Values estimated by a neural network for materials that may not exist:

[ML-DD-RSH-CAM] PtP2O6 (space group Pmna), substitutional C impurity at the O site (C_O) (remark: further charges may be stable): (0/-1) CTL above the VBM = 3.4 eV
[ML-r2SCAN with HSE06 band edges] C6H8BaN6O8 (space group P-1), Ba vacancy defect (Vac_Ba) (remark: further charges may be stable): (0/-1) CTL above the VBM = 1.5 eV
[ML-r2SCAN with HSE06 band edges] topaz-type Al2GeO4F2, substitutional Cl impurity at the O site (Cl_O) (remark: further charges may be stable): (0/-1) CTL above the VBM = 5.1 eV
[ML-r2SCAN with HSE06 band edges] Sc2Se3 (space group Fddd), substitutional Zn impurity at the Sc site (Zn_Sc) (remark: further charges may be stable): (0/-1) CTL above the VBM = 0.0 eV
[ML-r2SCAN with HSE06 band edges] ordered ZnSe0.5S0.5 (space group R3m), substitutional Li impurity at the Zn site (Li_Zn) (remark: further charges may be stable): (0/-1) CTL above the VBM = 0.1 eV
[ML-r2SCAN with HSE06 band edges] BaPd2S4 (space group P21/m), As on S's site (remark: further charges may be stable): (0/-1) CTL above the VBM = 1.1 eV
[ML-r2SCAN with HSE06 band edges] K3Ta3SiB2O14 (space group I222), Dy on K's site (remark: further charges may be stable; 4f levels left out): (0/-1) CTL above the VBM = 4.7 eV
[ML-DD-RSH-CAM] Zn3BeSe4 (space group P-43m), Se vacancy defect (Vac_Se) (remark: further charges may be stable): (0/-1) CTL above the VBM = 2.9 eV
[ML-r2SCAN+rVV10 with HSE06 band edges] InSe (space group P6_3/mmc), substitutional P impurity at the Se site (P_Se) (remark: further charges may be stable): (0/-1) CTL above the VBM = 0.2 eV
[ML-r2SCAN+rVV10 with HSE06 band edges] TeAs4SeS4 (space group I4_1md), Se vacancy defect (Vac_Se) (remark: further charges may be stable): (0/-1) CTL above the VBM = 0.9 eV
[ML-r2SCAN+rVV10 with HSE06 band edges] CdSnSbP (space group Cc), Li on Cd's site (remark: further charges may be stable): (0/-1) CTL above the VBM = 0.0 eV
[ML-r2SCAN with HSE06 band edges] K2ZnSb(SH)S3 (space group P-1), N on S's site (remark: further charges may be stable): (0/-1) CTL above the VBM = 1.4 eV
[ML-r2SCAN+rVV10 with HSE06 band edges] sphalerite ZnTe, substitutional Ni impurity at the Zn site (Ni_Zn) (remark: further charges may be stable): (0/-1) CTL above the VBM = 1.1 eV
[ML-HSE] Ag2Al2TeO3 (space group C2), Te vacancy defect (Vac_Te) (remark: further charges may be stable): (0/-1) CTL above the VBM = 1.8 eV
[ML-HSE] AlTeS3 (space group P2_1/c), Al vacancy defect (Vac_Al) (remark: further charges may be stable): (0/-1) CTL above the VBM = 0.1 eV
[ML-HSE] ZnAlCrS4 (space group Imma), substitutional N impurity at the S site (N_S) (remark: further charges may be stable): (0/-1) CTL above the VBM = 0.4 eV
[ML-HSE] BaSiTeO6 (space group P312), Te vacancy defect (Vac_Te) (remark: further charges may be stable): (0/-1) CTL above the VBM = 2.8 eV
[ML-DD-RSH-CAM] Sr4Ta2O9 (space group P6_3/m), substitutional W impurity at the Ta site (W_Ta) (remark: further charges may be stable): (0/-1) CTL above the VBM = 6.0 eV
[ML-r2SCAN+rVV10 with HSE06 band edges] KSbTe2 (space group P-1), C on Sb's site (remark: further charges may be stable): (0/-1) CTL above the VBM = 0.5 eV
[ML-HSE] Sr2CaSe3 (space group P-3m1), Ca vacancy (remark: further charges may be stable): (0/-1) CTL above the VBM = 0.6 eV
[ML-r2SCAN+rVV10 with HSE06 band edges] GeTe (space group R3m), substitutional In impurity at the Ge site (In_Ge) (remark: further charges may be stable): (0/-1) CTL above the VBM = 0.1 eV
[ML-HSE] RbK3Na2As2 (space group P3m1), Rb vacancy defect (Vac_Rb) (remark: further charges may be stable): (0/-1) CTL above the VBM = 0.3 eV
[ML-r2SCAN with HSE06 band edges] MgCN2 (space group P63/mmc), Li on Mg's site (remark: further charges may be stable): (0/-1) CTL above the VBM = 0.9 eV
[ML-r2SCAN+rVV10 with HSE06 band edges] Ga2TeS2 (space group I4_1md), substitutional N impurity at the S site (N_S) (remark: further charges may be stable): (0/-1) CTL above the VBM = 0.8 eV
[ML-HSE] ordered In0.5Al0.5Sb (space group Pna2_1), substitutional O impurity at the Sb site (O_Sb) (remark: further charges may be stable): (0/-1) CTL above the VBM = 0.4 eV
[ML-r2SCAN with HSE06 band edges] HgP2 (space group P4_32_12), substitutional Ge impurity at the P site (Ge_P) (remark: further charges may be stable): (0/-1) CTL above the VBM = 0.4 eV
[ML-r2SCAN with HSE06 band edges] BaMg(HfO3)2 (space group R-3c), substitutional Cu impurity at the Mg site (Cu_Mg) (remark: further charges may be stable): (0/-1) CTL above the VBM = 3.3 eV
[ML-DD-RSH-CAM] BaCu3InS4 (space group Ama2), Cu vacancy defect (Vac_Cu) (remark: further charges may be stable): (0/-1) CTL above the VBM = 0.2 eV
[ML-r2SCAN with HSE06 band edges] RuGe2Se4 (space group P-1), substitutional Rh impurity at the Se site (Rh_Se) (remark: further charges may be stable): (0/-1) CTL above the VBM = 0.6 eV
[ML-HSE] Ti(SeO3)2 (space group P2_1/c), substitutional C impurity at the O site (C_O) (remark: further charges may be stable): (0/-1) CTL above the VBM = 3.0 eV
[ML-HSE] HfOS (space group P213), Ca on Hf's site (remark: further charges may be stable): (0/-1) CTL above the VBM = 0.4 eV
[ML-HSE] Sr2CaAl2As4 (space group C2/m), substitutional C impurity at the As site (C_As) (remark: further charges may be stable): (0/-1) CTL above the VBM = 0.0 eV